formula	symmetry	system	functional	remark	result
orthorhombic perovskite KNbO3 (010)/t-ZrO2 (001) junction, coincidence cell 2	-	-	ML-r2SCAN+rVV10 with HSE06 band edges	-	valence offset (film less substrate) 0.11 eV
tetragonal La2Na2O2TeSe	P4mm, No. 99	nitrogen substitutional on oxygen	ML-DD-RSH-CAM	further charges may be stable	transition level above valence band (0/-1) 0.72 eV
orthorhombic AgMg2GaPo4	Pmn21, No. 31	temperature: 300	ML-r2SCAN+rVV10	-	mean lattice thermal conductivity with one isotope of each element at 300 K by the Boltzmann equation in r2SCAN 1.05 W/(m K)
monoclinic La2CrAgO4(11-1) slab	Cm, No. 8	-	ML-r²SCAN	-	adsorption energy of O by r2SCAN -0.79 eV
tetragonal CsLiMnCu4Se4	I4, No. 79	nitrogen substitutional on selenium	ML-r2SCAN with HSE06 band edges	further charges may be stable	transition level above valence band (0/-1) 0.27 eV
monoclinic Ag7TaSe6	Pc, No. 7	titanium substitutional on silver	ML-HSE06	further charges may be stable	transition level above valence band (+1/0) 1.20 eV
Pt5SeS4	P21/c	(101) surface	an ML model of the study of adsorption in HSE06 (starting from r2SCAN+rVV10's structures)	-	adsorption energy of O by HSE06 1.81 eV
rhombohedral Sc3Th4ZrN8	R-3m, No. 166	-	ML-r²SCAN	-	shear modulus 116 GPa
orthorhombic Lu2Ni2In	Cmmm, No. 65	-	ML-r²SCAN	-	shear modulus 43.2 GPa
Mg2Be7Zn5Te14	P-43m	-	ML-r2SCAN+rVV10	-	bulk modulus 53 GPa
a-Si33.6La2.1O52.1N12.2	-	-	ML-r²SCAN	a learned potential made the glass	predicted gap with tail states 3.58 eV
a-Si31.8La3.9O54N10.3	-	-	ML-r²SCAN	a learned potential made the glass	predicted gap with tail states 3.62 eV